# Estimates from a network trained on simulations for materials that may not exist (not first-principles results)

ML-DFT (r2SCAN) run on amorphous SiO2/HfO2 with an oxide layer of 75% Ti and 25% Y (remark: a learned potential made the glass; this method failed a lab check; the HfO2 is largely crystalline) finished: threshold shift = -0.119 V
ML-DFT (r2SCAN) run on a-Pb–B–Al–O (19.3 at.% Pb, 18.4 at.% B, 6.1 at.% Al and 56.1 at.% O) (remark: a learned potential made the glass) finished: static dielectric constant = 12.9
ML-DFT (r2SCAN) run on Zr6Ta2Ga3Mo8Pt3 (Pmc21) finished: shear modulus = 90 GPa
ML-DFT (r2SCAN) run on ordered Ga2Ge0.5Si0.5As2 (Imm2) finished: electronic permittivity by r2SCAN = 12.2
ML-r²SCAN+rVV10 run on a-GeTeSe (atomic ratio Ge:Te:Se = 36:25:39) (remark: a learned potential made the glass) finished: density = 4.76 g/cm³
ML-DFT (r2SCAN) run on Mo3Ir on amorphous ZrO2 with 4.5 O/nm² between them (remark: a learned potential made the glass; this method failed a lab check) finished: effective work function = 4.43 eV
ML-r²SCAN with HSE06 band edges run on cuprite cuprous oxide, substitutional Pm impurity at the Cu site, in the growth that favours it most (remark: further charges may be stable) finished: formation energy with Fermi level in mid gap = 3.67 eV
ML-DFT (r2SCAN) run on InZnAgTe3 (Cm), (001) facet finished: surface energy = 0.33 J/m²
ML-r²SCAN+rVV10 run on a-B–O–N (45.2 at.% B, 29.1 at.% O and 25.8 at.% N) (remark: a learned potential made the glass) finished: formation energy = -1.70 eV/atom
ML-r²SCAN+rVV10 with HSE06 band edges run on cubic YZn (111)/cubic AgCl (110) interface (remark: this method failed a lab check) finished: electron barrier = 0.31 eV
ML-DFT (r2SCAN) run on W10Ge2C9 (P-6m2) finished: resistivity at 300 K = 28.4 μΩ cm
ML-DFT (r2SCAN) run on BaScIr (P3m1), (01-13) surface finished: work function = 2.44 eV
ML-DFT (r2SCAN) run on BaY3Rh8 (R3m) finished: formation energy = -0.62 eV per atom
ML-r²SCAN+rVV10 run on Co2PdTe6 bilayer (remark: this method failed a lab check) finished: work of separation = 0.712 J/m²
ML-DFT (r2SCAN) run on LaZn6Ga2 (P4/mmm), (001) surface finished: work function = 3.07 eV
ML-r²SCAN+rVV10 run on ordered Te0.5Se0.25S0.25Pb (Cmc2_1) finished: formation energy = -0.55 eV per atom
ML-hybrid DFT (HSE06) run on SrNiO3 (strontium nickelate) (R-3), (0001) facet, from the bulk band edges finished: ionization potential = 4.72 eV
ML-r²SCAN+rVV10 run on Na4BaSi2S6 (C2) finished: mean electron effective mass = 0.85 electron masses
ML-r²SCAN and r²SCAN+rVV10 run on ordered K0.6Rb0.4CaAlTe3 (P1) finished: electronic permittivity = 5.29
ML-r²SCAN+rVV10 run on amorphous Sr oxynitride with 15% N (remark: a learned potential made the glass) finished: Young's modulus = 47.5 GPa
ML-r²SCAN+rVV10 run on cubic CaF2 (111) grown on rhombohedral Sb2Te2Se (0001) (remark: this method failed a lab check) finished: work of separation = 0.23 J/m²
ML-DFT (r2SCAN) run on Ag3Sn on CdTe (001) finished: interface energy = 0.51 J/m²
ML-r²SCAN+rVV10 run on Zn (0001)/ZrO2-terminated BaZrO3 (001) (cubic perovskite type) interface (remark: this method failed a lab check) finished: work of separation = 0.78 J/m²
ML-hybrid DFT (HSE06) run on BiMn3(BO3)4 (P-1) finished: estimated band gap = 2.29 eV
ML-DFT (r2SCAN) run on ZnGeN2 (zinc germanium nitride) (Pna2_1), (100) facet, from the bulk band edges finished: ionization potential = 6.28 eV
an ML model of a dielectric-dependent hybrid with spin–orbit coupling run on BaSn0.25Ti0.75O3/LaScO3 on AgNbO3(001) (remark: this method failed a lab check) finished: hole barrier from the first layer into the second = -0.13 eV
ML-r²SCAN+rVV10 run on a-In–Sn–Ga–Zn–O (26.5 at.% In, 5.1 at.% Sn, 4.8 at.% Ga, 3.2 at.% Zn and 60.4 at.% O) (remark: a learned potential made the glass) finished: Young's modulus = 111 GPa
ML-r²SCAN+rVV10 run on amorphous Hf65Ti35 oxynitride with 35% N (remark: a learned potential made the glass) finished: formation energy = -2.89 eV/atom
an ML model of a dielectric-dependent hybrid with spin–orbit coupling run on β-(InxGa1−x)2O3 (x = 0.125)/β-Al0.25In0.25Ga1.5O3 interface (substrate: β-Al0.75Ga1.25O3(010)) (remark: this method failed a lab check) finished: electron barrier from the first layer into the second = 0.24 eV
ML-r²SCAN+rVV10 run on PtAg2 (Immm) finished: shear modulus = 48.3 GPa
ML-r²SCAN+rVV10 run on P63/mmc MoS2(0001) on P63/mmc Zr2InN(0001) (remark: this method failed a lab check) finished: work of separation = 2.30 J/m²
ML-r²SCAN+rVV10 run on a-B–Si–Li–O (17.3 at.% B, 14.9 at.% Si, 8 at.% Li and 59.8 at.% O) (remark: a learned potential made the glass) finished: Young's modulus = 48.2 GPa